Machine-learning estimates, not calculations

ML-HSE06 run on wurtzite zinc(II) oxide (space group P63mc, #186), Ag_Zn–Si_O (remark: shallow levels aren't counted) finished: transition level ε(5+/3+) measured from the VBM = 0.43 eV
surrogate HSE06 run on α-quartz silicon dioxide, K_Si–H_i (remark: shallow levels aren't counted) finished: transition level ε(+/0) measured from the VBM = 0.98 eV
surrogate HSE06 run on CaF2 (space group Fm-3m), O on F's site next to a vacancy of Ca finished: binding energy Eb for O_F^{×} + Va_Ca′′ → (O_F–Va_Ca)′′ (energy released on pairing) = 0.32 eV
ML-estimated HSE06 run on zinc-blende gallium(III) arsenide (space group F-43m, #216), interstitial copper diffusion, q = +2 finished: migration barrier = 0.35 eV